Compound	Symmetry	Case	Method	Remark	Result
Ca3PtAu	P21/c	(001) surface	ML-r2SCAN+rVV10	-	work function Φ 2.91 eV
film of orthorhombic Zn2SnO4(101) [spinel (111)] on cubic Rb2Se(111)	-	-	ML-r2SCAN+rVV10	this method failed a lab check	ideal work of separation 1.18 J/m2
triclinic C5H6AgN3O3	P1	at 300 K	ML-r2SCAN+rVV10	-	isotopically pure κph 1.21 W m⁻¹ K⁻¹
(210)-oriented orthorhombic ZnSn surface	Pnma	-	ML-r2SCAN	-	work function Φ 4.20 eV
VIr contact to N-terminated diamond(001)	-	-	ML-r2SCAN	-	specific interface energy γi 2.92 J/m2
Hf–Sr–O–N glass (33.1 at.% Hf, 4.5 at.% Sr, 45.5 at.% O and 16.8 at.% N)	-	-	ML-r2SCAN	a learned potential made the glass	DC dielectric constant 20.6
(312)-oriented tetragonal HfTaOs4Ga2 surface	P4/mmm	-	ML-r2SCAN	-	work function Φ 4.28 eV
tetragonal RbNa(OH)2	I4/mcm	-	ML-r2SCAN	-	static εr 8.4